## monoclinic LiPrO2 (P2_1/c, no. 14), (1 1 0) surface
ML-DFT-r2SCAN results
surface energy σ: 1.0 J/m^2

## orthorhombic Ga3AsSe3 (Pmm2, no. 25), at 300 K
ML-r2SCAN+rVV10 results
isotope-pure lattice thermal conductivity (LTC): 8 W m-1 K-1